MgSb2O6(100) [P42/mnm] on top of Cr2O3(10-11) [R-3c], fit 2 by ML-r2SCAN+rVV10 with HSE06 band edges → valence band offset of MgSb2O6 with respect to Cr2O3 -1.21 eV
Cd5 Mg3 O16 Pt4 [#8] by ML-DFT-r2SCAN → elastic shear modulus 50 GPa
O6 Ru1 Si1 [#14] by ML-GW (G0W0 from r2SCAN) → predicted energy band gap 3.67 eV
Bi1 Pb1 Tl2 [#123] by ML-DFT-r2SCAN → formation energy per atom 0.02 eV/atom
bilayer ScF3 by ML-r2SCAN+rVV10 (remark: this method failed a lab check) → interfacial work of separation 0.326 J/m^2
ZrNi2 [I4/mmm], neutral Zr vacancy, Zr-rich by ML-DFT-r2SCAN → E_form 3.37 eV
VPSe3 [Pnnm] by ML-r2SCAN+rVV10 → elastic shear modulus 21.6 GPa
Ge3 Mg5 [#193] by ML-DFT-r2SCAN → average linear thermal expansion coefficient at 300 K 17.9 ×10⁻⁶ K⁻¹
Pt2Sb3 [R-3], (0001) surface by ML-DFT-r2SCAN → WF 4.65 eV
Al1 Br3 H2 S1 [#4] by ML-r2SCAN+rVV10 → electron band mass 0.54 m0
O3 Sr1 Zr1 [#161], neutral V(O), O-rich by ML-DFT-r2SCAN → E_form 7.03 eV
Sr0.5Pb0.5ZrO3/Y0.5Bi0.5GaO3 on SrTiO3(001) by an ML model of a dielectric-dependent hybrid+SOC (remark: this method failed a lab check) → conduction band offset of Y0.5Bi0.5GaO3 with respect to Sr0.5Pb0.5ZrO3 0.10 eV
amorphous La82Al18 oxide by ML-r2SCAN with HSE06's shift (remark: a learned potential made the glass; this method failed a lab check) → predicted Tauc gap 5.10 eV
amorphous Ta90Zn10 oxide by ML-DFT-r2SCAN (remark: a learned potential made the glass) → static relative permittivity 19.1
Ag2 Ga1 In1 Se4 [#82], V(Ag) by ML-DFT-HSE06 (remark: further charges may be stable) → acceptor ionization energy (−/0) 0.04 eV
Fe8 Mo3 O28 P4 [#2] by ML-DFT-HSE06 → predicted energy band gap 1.22 eV